# Surrogate-model predictions for real and hypothetical materials (not simulated directly)

| Formula | Symmetry | Functional | Predicted band gap [eV] |
|---|---|---|---|
| Ag4Au5Pd35Te18 | Cm | ML-r2SCAN meta-GGA | 0.00 |
| BaCaIN | R3m | ML-r2SCAN meta-GGA | 2.07 |
| Ca3MgRh8 | R3m | ML-r2SCAN meta-GGA | 0.00 |
| Ba2Gd2O5 | P4mm | ML-r2SCAN+rVV10 | 2.55 |
| ordered Hg0.75Cd0.25Zr0.125Ti0.875O3 | R3 | ML-SCAN | 2.12 |
| ScAlSi2Ge2O10 | I4/mmm | ML-r2SCAN+U | 3.93 |
| AgBaInSn2 | I4mm | ML-r2SCAN+rVV10 | 0.00 |
| C10H14N2O5 | P1 | ML-r2SCAN+rVV10 | 3.83 |